Estimated by a model fitted to DFT

## 4H-SiC, migration of the helium interstitial, +2 charge state
surrogate r²SCAN results
migration barrier: 2.08 eV